The numbers that follow are not calculations or measurements: all are machine-learned estimates of what the specified method would give. Some random noise has been added.

Based on ML-estimated DFT-r2SCAN, the segregation energy per atom (most stable interface position minus a position inside the semiconductor) for the ZrMo2/SiGe(100) heterointerface hosting the vanadium interstitial (remark: an idealized interface) is estimated at -2.2 eV.
Density functional theory with ML-estimated DFT-HSE06 puts the pair binding energy for neutral defects (energy cost of separating the pair) for interstitial B next to interstitial Na in diamond-cubic Ge (Fd-3m) at 1.4 eV.
With exchange and correlation described by ML-estimated r²SCAN+rVV10, the interfacial work of separation (both surfaces relaxed, impurity retained by the one that binds it more strongly) for an interface holding F impurities at 1.2e15 cm⁻² between tin(100) and silicon nitride (0001) (β-silicon nitride structure) (remark: this method failed its lab check) is about 1.2 J/m^2.
The ML-estimated DFT-HSE06 cumulative binding energy for the dopant-decorated vacancy Se3SV in diamond cubic Si (Fd-3m) (remark: all defects neutral) is about 10.7 eV.
The binding energy (positive if they attract) (between neutral defects) for a complex of an O vacancy and a Bi atom occupying a Ga lattice site (VO–BiGa) in beta-Ga2O3, according to ML-estimated DFT-HSE06, is 2.00 eV.
When a P dopant on a Sn site adjacent to a Nb interstitial defect in α-tin monoxide (P4/nmm) is treated with ML-estimated DFT-HSE06, the binding energy (positive if they attract) (between neutral defects) is 1.02 eV.
With exchange and correlation described by ML-estimated DFT-r2SCAN, the relaxed work of separation (cost per unit area of detaching the film, with the impurity on the more favourable face) for copper(111) on strontium fluoride (110) (fluorite type) with 1.1e15 Mg atoms per square centimetre between them (remark: not checked against measurements) is 0.8 J/m^2.
At the ML-estimated DFT-HSE06 level, the binding energy (positive if they attract) (between neutral defects) for a Crᵢ-Sb_Ge pair in rutile germania (P4₂/mnm) is -0.44 eV.
